## LaYB4Rh2 [P-6m2]
ML-r2SCAN meta-GGA results
C44: 61.3 GPa

## calcium lead oxide CaPb4O8 [P-1]
ML-r2SCAN+U results
C44: 32.1 GPa

## EuIn2 intermetallic [P63/mmc]
ML-r2SCAN meta-GGA results
C44: 40.3 GPa

## ErSI [Pmmn]
ML-r2SCAN+rVV10 results
C44: 6.9 GPa